* Os₂Mn(PO₄)₂ in P1, no. 1: ML-r²SCAN+U shifted to the HSE06 gap Abbe number 13.1
* Sr₄ScWReO₁₂ in R3m, no. 160: ML-r²SCAN shifted to the HSE06 gap Abbe number 14.7